Ba2 O5 Y2 in Pbam, #55 / ML-PBE0, of the electrons alone, at long wavelengths / refractive index 1.9